These calculated values have been blurred a little, so none is exact

We ran approximate r²SCAN on interstitial Ge (Ge_i) diffusion in hexagonal aluminium nitride (No. 186) (wurtzite, neutral) and found that its migration energy barrier E_m parallel to the (0 0 1) plane is 0.96 eV.
We ran approximate r²SCAN on interstitial Mn (Mn_i) diffusion in rhombohedral lanthanum aluminum oxide (No. 167) (rhombohedral, +2 charge state, unpaired electrons: 3) and found that its energy barrier for three-dimensional migration is 2.24 eV.
We ran approximate HSE on interstitial As (As_i) diffusion in hexagonal boron nitride (No. 194) (hexagonal, +1 charge state, unpaired electrons: 2) and found that its migration energy barrier E_m parallel to the (0 0 1) plane is 0.2 eV.
When Br migration by the interstitial mechanism in BeO (P63mc) (wurtzite, charge +1) is calculated with approximate HSE, the migration energy barrier E_m parallel to the (0 0 1) plane is 2.3 eV.
We ran approximate HSE on interstitial Na (Na_i) diffusion in cubic yttrium aluminium garnet (No. 230) (garnet, +1 charge state) and found that its [1 -1 1] migration barrier is 0.27 eV.